| formula | space group | system | functional | remark | (0/−) acceptor level above the valence band [eV] |
|---|---|---|---|---|---|
| ordered MgSiAs1.5P0.5 | #5 | Nb on the Si site (Nb(Si)) | ML-r²SCAN with HSE06 band edges | further charges may be stable | 1.66 |
| Li5Pr4Si4S16F | #82 | F monovacancy (V(F)) | ML-HSE06 | further charges may be stable; 4f levels left out | 3.55 |
| ordered CuIn0.5Ga0.5O2 | #164 | Mg on the In site (Mg(In)) | ML-r²SCAN with HSE06 band edges | further charges may be stable | 0.41 |
| ordered Si0.5Sn0.25Ge0.25O2 | #7 | Si monovacancy (V(Si)) | ML-r²SCAN with HSE06 band edges | further charges may be stable | 2.58 |
| FrSr4(BO3)3 | Ama2 | O vacancy | ML-HSE06 | further charges may be stable | 5.64 |
| keutschite (AgCu2AsS4) | - | Si on the As site (Si(As)) | ML-r²SCAN with HSE06 band edges | further charges may be stable | 0.03 |
| Ca4Sb2O | #139 | Fe on the Ca site (Fe(Ca)) | ML-r²SCAN+rVV10 with HSE06 band edges | further charges may be stable | 1.36 |
| KZn2(BO3)Cl2 | #155 | N on the O site (N(O)) | ML-HSE06 | further charges may be stable | 3.11 |
| ordered In0.5Ga0.5N | #122 | Mg on the In site (Mg(In)) | ML-HSE06 | further charges may be stable | 0.05 |
| zinc zirconium oxide (ZnZrO3) | #148 | O monovacancy (V(O)) | ML-r²SCAN with HSE06 band edges | further charges may be stable | 4.79 |
| SrSnP3O2N5 | P21/c | C on N's site | ML-HSE06 | further charges may be stable | 1.34 |
| calcium gold oxide (CaAu2O4) | #88 | N on the O site (N(O)) | ML-HSE06 | further charges may be stable | 2.58 |